Crystal; Symmetry; Functional; Spin splitting of the valence band [meV]
double perovskite TaInCa₂O₆; -; ML-r²SCAN + spin-orbit coupling; 0.00
K2SnO2; P212121; ML-r²SCAN + spin-orbit coupling; 0.00
Fr₃O₄Co; Imm2; ML-r²SCAN + spin-orbit coupling; 0.73
TcMg₃H₇; P6₃/mmc; ML-r²SCAN + spin-orbit coupling; 0.00
InMoCa₂O₆; I-42m; ML-r²SCAN + spin-orbit coupling; 0.03
CaFrRbH₄; I4mm; ML-r²SCAN + spin-orbit coupling; 0.87
Cs3Ag3As2; R-3m; ML-r²SCAN + spin-orbit coupling; 0.00
C₅H₁₆ClS₅P; P-1; ML-r²SCAN + spin-orbit coupling; 0.00
Mo₄Ag₂AlTbO₁₆; P4/nmm; ML-r²SCAN + spin-orbit coupling; 0.00
BaInBO₃F₂; P-1; ML-r²SCAN + spin-orbit coupling; 0.01
C₃₀H₃₀CoN₄O₁₀; P-1; ML-r²SCAN + spin-orbit coupling; 0.00
Mo₄Zn₈SrBa₃N₁₆; P-1; ML-r²SCAN + spin-orbit coupling; 0.00
ordered Mg₀.₅Zn₀.₅Te; Cm; ML-r²SCAN + spin-orbit coupling; 0.04
GaTlK₂Te₄; I-42m; ML-r²SCAN + spin-orbit coupling; 0.37
KHSeO₄; P1; ML-r²SCAN + spin-orbit coupling; 0.54
Mn₃CuO₈; P2₁/c; ML-r²SCAN + spin-orbit coupling; 0.00